Output of a DFT surrogate (not calculations).

## trigonal AsBaO$_6$V [P312]
ML-r²SCAN results
electron mass m* in the basal (ab) plane: 0.76 m0